Surrogate-model predictions

diamond cubic Si (Fd-3m), Ag on Si's site next to interstitial Mn / ML-estimated HSE06 (remark: shallow levels aren't counted) / CBM-referenced depth of ε(+2/+1) 1.05 eV
α-Al2O3 (R-3c), Na on the Al site next to a Na atom occupying an Al site / ML-estimated HSE06 / binding energy at E_F = mid-gap -1.51 eV
monoclinic HfO2 (P21/c), C occupying one Hf site as a nearest neighbour of interstitial Li / estimated HSE06 (remark: shallow levels aren't counted) / position of the -3/-5 level above the VBM 5.5 eV
β-Si3N4, Ga substituting for N directly beside substitutional Li on the Si site / ML-HSE06 (remark: shallow levels aren't counted) / transition level for +3/+2 relative to the VBM 0.85 eV
4H-SiC (P63mc), extra Ni atom between lattice sites and substitutional Hf on the Si site side by side / surrogate HSE06 (remark: shallow levels aren't counted) / (0/-1) level measured from the valence band maximum 2.84 eV
2H-tungsten disulfide (P63/mmc), C on the S site paired with interstitial vanadium / ML-estimated HSE06 / pair binding energy for (C_S–vanadium_i)⁻¹ from C_S⁻¹ + vanadium_i⁰ (positive if bound) 2.03 eV
rutile SnO2 (P42/mnm), substitutional Se on the O sublattice beside B at a Sn site / ML-estimated HSE06 (remark: shallow levels aren't counted) / E(0/-1) − E_VBM 1.78 eV
α-SnO, nearest-neighbor pair of In replacing a Sn atom and In at a Sn site / surrogate HSE06 / binding energy (positive if they attract) (In_Sn(-1) + In_Sn(-1) + h⁺ → In_Sn–In_Sn(-1)) 0.05 eV
wurtzite GaN, complex of an interstitial Co atom and the C-on-N substitution at nearest-neighbour separation / ML-predicted HSE06 / binding energy (positive if they attract) (between neutral defects) 3.29 eV
Ge (Fd-3m), Re migration by the vacancy mechanism, diamond-cubic, on Ge's site, paired with a vacancy of Ge, charge -2 / ML-r2SCAN / migration enthalpy 1.53 eV
beta-Ga2O3 (C2/m), Mg at a Ga site paired with a P atom occupying an O site / surrogate HSE06 / energy gain upon Mg_Ga(-1) + P_O(+5) → Mg_Ga–P_O(+4) 2.37 eV
monoclinic ZrO2, complex of a La_Zr substitution and O on the Zr site / ML-HSE06 (remark: shallow levels aren't counted) / ε(0/-1) referenced to the valence band edge 1.66 eV
2H-MoS2 (P63/mmc), Cl_S-Y_Mo pair / surrogate HSE06 / charge-conserving binding energy for Cl_S(+1) + Y_Mo(-2) → Cl_S–Y_Mo(-1) 1.42 eV
wurtzite ZnO, S on O's site next to Sr on Zn's site / surrogate HSE06 / binding energy for S_O(0) + Sr_Zn(0) → S_O–Sr_Zn(0) -0.29 eV
MgO (Fm-3m), N occupying one O site adjacent to P on the Mg sublattice / ML-predicted HSE06 / energy lowering upon pairing, N_O(-1) + P_Mg(+3) → N_O–P_Mg(+2) 3.45 eV
wurtzite AlN, K on Al's site next to Sn on Al's site / ML-HSE06 / defect-pair binding energy for K_Al(+1) + Sn_Al(+1) → K_Al–Sn_Al(+2) -0.07 eV